Estimated by a model fitted to DFT

Calculations on a complex of a fluorine dopant on a carbon site and a vanadium interstitial defect in 4H-SiC (P63mc) with surrogate HSE06 yield a pair binding energy (energy released on pairing) for F_C^{1+} + vanadium_i^{2+} → (F_C–vanadium_i)^{3+} of 0.27 eV.

Calculations on a complex of a nitrogen interstitial defect and a vanadium interstitial defect in baddeleyite-type HfO2 with estimated HSE06 (remark: shallow levels aren't counted) yield an E(0/1−) - E_VBM of 3.95 eV.

With estimated HSE06, we obtain for Zr on Al's site next to interstitial Cu in α-Al2O3 (R-3c) (remark: shallow levels aren't counted) an E(1+/0) - E_VBM of 6.22 eV.